Estimates, from a fitted model

Columns: ML-estimated electron effective mass [m₀]; ML-estimated Debye temperature Θ_D [kelvin]
TlAlBr4 = 0.62 108
BaZn3SnAs4 = 0.249 258
MnCr2Te4 = 0.90 192
BeSnAs2 = 0.283 347
Pb0.99Eu0.01Te = 0.055 168
Pb0.64Sn0.36Se (Fm-3m) = 0.0501 179
Sr0.4Sn0.6Se = 0.200 217
Nd3ONSe2 = 0.81 260
Al3C2I9Br8 = 1.21 103
Tl2PbCl6 = 0.83 129
Ag2O0.95Se0.05 (Pn-3m) = 0.59 129
Cs6Cu3AgCl13 = 6.5 132
Ca2InGaO5 (P63/mmc) = 0.347 439
ordered Mg0.5Zn0.5S = 0.257 349
GePt2Se6 = 0.359 213
GaSb0.99Cd0.01 = 0.0357 266
CsRb18Mn3Ag5Se15 = 0.358 141
Zn2I3 = 0.337 131
Bi4Ti(SeO)4 = 0.286 204
Gd3TaO7 = 1.61 413
Ba0.99F0.01O = 0.55 287
TeIn2Se4 = 0.226 180
CdH2N2O5 = 4.78 252
Zn0.98Cd0.02Se = 0.142 274